Surrogate-model predictions

[ML-r²SCAN+rVV10] Fm-3m Cu(110) on Cmcm FeAl6(100): ideal work of separation = 3.41 J m-2